Estimated by a model fitted to DFT

{"compound": "tetragonal strontium titanium oxide", "system": "Hᵢ diffusion, -1 charge state", "method": "ML-predicted r²SCAN", "migration barrier [eV]": 0.89}
{"compound": "hafnon (hafnium orthosilicate)", "system": "complex formed by a Si-on-Hf antisite and As substituting for Hf", "method": "surrogate HSE", "binding energy of the complex for (As_Hf–Si_Hf)⁺ formed from As_Hf⁺ + Si_Hf⁰ (energy released on pairing) [eV]": 0.38}
{"compound": "rhombohedral perovskite lanthanum aluminum oxide", "system": "complex formed by a H interstitial defect and Be substituting for Al", "method": "surrogate HSE", "binding energy of the complex for Fermi level in the middle of the gap (energy released on pairing) [eV]": 0.84}
{"compound": "rutile germanium oxide", "space_group": "#136", "system": "complex formed by a Ge vacancy and W substituting for Ge", "method": "estimated HSE", "remark": "shallow levels aren't counted", "ε(2-/-) − Ev [eV]": 1.53}
{"compound": "bulk 2H-tungsten disulphide", "system": "Caᵢ diffusion, +2 charge state", "method": "ML-r²SCAN", "migration barrier [eV]": 1.35}
{"compound": "aluminium nitride", "system": "complex formed by Mo substituting for Al and Mn substituting for Al", "method": "estimated HSE", "remark": "shallow levels aren't counted", "ε(+/2+) − Ev [eV]": 1.59}
{"compound": "4H-carborundum", "system": "vacancy-assisted diffusion of substitutional Mo on C sites, +1 charge state", "method": "ML-HSE", "migration barrier [eV]": 4.67}
{"compound": "elemental silicon", "system": "complex formed by a vanadium interstitial defect and a substitutional Sb impurity", "method": "estimated HSE", "binding energy of the complex for (Sb_Si–vanadiumᵢ)²⁺ formed from Sb_Si⁺ + vanadiumᵢ⁺ (energy released on pairing) [eV]": -0.2}
{"compound": "hafnium zirconate", "space_group": "#7", "system": "complex formed by a native O interstitial and Sr substituting for Hf, an ordered alloy", "method": "ML-predicted HSE", "remark": "shallow levels aren't counted", "ε(2-/0) − Ev [eV]": 1.61}
{"compound": "cadmium(II) telluride", "system": "complex formed by Ta substituting for Cd and Ga substituting for Cd", "method": "ML-estimated HSE", "binding energy of the complex for Fermi level in the middle of the gap (energy released on pairing) [eV]": -0.19}
{"compound": "rutile (titania)", "system": "complex formed by Sc substituting for Ti and Ge substituting for Ti", "method": "surrogate HSE", "binding energy of the complex for neutral pair from neutral constituents (energy released on pairing) [eV]": 0.01}
{"compound": "c-boron nitride", "system": "complex formed by Ta substituting for B and C substituting for N", "method": "surrogate HSE", "binding energy of the complex for neutral pair from neutral constituents (energy released on pairing) [eV]": 4.36}
{"compound": "monoclinic hafnium dioxide", "space_group": "#14", "system": "complex formed by a native O interstitial and Cu substituting for Hf", "method": "estimated HSE", "remark": "shallow levels aren't counted", "ε(0/+) − Ev [eV]": 1.05}
{"compound": "zinc-blende SiGe", "system": "complex formed by a Cr interstitial defect and As substituting for Si, an ordered alloy", "method": "ML-predicted HSE", "remark": "shallow levels aren't counted", "ε(0/+) − Ev [eV]": 0.96}
{"compound": "low quartz (silicon dioxide)", "system": "complex formed by a F interstitial defect and Y substituting for Si", "method": "ML-HSE", "remark": "shallow levels aren't counted", "acceptor ionization energy (-/0) [eV]": 2.38}
{"compound": "gallium(III) arsenide", "system": "complex formed by an O interstitial defect and an O interstitial defect", "method": "ML-estimated HSE", "binding energy of the complex for (Oᵢ–Oᵢ)⁰ formed from Oᵢ⁰ + Oᵢ⁰ (energy released on pairing) [eV]": 0.41}
{"compound": "CuAu-I ordered InGaAs₂", "system": "complex formed by Ca substituting for In and Ag substituting for Ga, an ordered alloy", "method": "ML-HSE", "binding energy of the complex for (Ag_Ga–Ca_In)⁰ formed from Ag_Ga⁰ + Ca_In⁻ + h⁺ (energy released on pairing) [eV]": 0.16}
{"compound": "cubic Sc2O3", "space_group": "Ia-3", "system": "F on O's site next to N on O's site", "method": "ML-predicted HSE", "remark": "shallow levels aren't counted", "ε(2-/-) − Ev [eV]": 5.56}
{"compound": "beta-trisilicon tetranitride", "system": "complex formed by Re substituting for Si and Al substituting for Si", "method": "ML-predicted HSE", "binding energy of the complex for neutral pair from neutral constituents (energy released on pairing) [eV]": 2.92}
{"compound": "rock-salt zirconium mononitride", "system": "vacancy-assisted diffusion of substitutional I on N sites", "method": "ML-estimated r²SCAN", "migration barrier [eV]": 3.79}
{"compound": "indium gallium zinc oxide", "space_group": "#10", "system": "complex formed by Sn substituting for Zn and Ge substituting for In, an ordered alloy", "method": "surrogate HSE", "binding energy of the complex for (Ge_In–Sn_Zn)⁺ formed from Ge_In⁺ + Sn_Zn⁺ + e⁻ (energy released on pairing) [eV]": -0.18}
{"compound": "beta-Ga2O3", "space_group": "C2/m", "system": "Sn on Ga's site next to W on Ga's site", "method": "surrogate HSE", "binding energy of the complex for (Sn_Ga–W_Ga)⁴⁺ formed from Sn_Ga⁺ + W_Ga³⁺ (energy released on pairing) [eV]": -1.04}
{"compound": "alpha-Al2O3", "space_group": "R-3c", "system": "Cl on O's site next to interstitial O", "method": "ML-HSE", "binding energy of the complex for (Cl_O–Oᵢ)³⁺ formed from Cl_O⁺ + Oᵢ²⁺ (energy released on pairing) [eV]": -0.02}
{"compound": "bixbyite yttrium(III) oxide", "system": "Tiᵢ diffusion, neutral", "method": "ML-r²SCAN", "migration barrier [eV]": 1.56}